Neural-network predictions for known or invented materials

ML-r2SCAN+U run on rhombohedral WCr(BO3)2 in R-3 finished: maximum magnetic moment on an individual atom = 2.50 Bohr magnetons
ML-r2SCAN+rVV10 run on tetragonal Rb2LiMg2H7 in I4/mmm finished: hole effective mass in the ab plane = 1.03 m0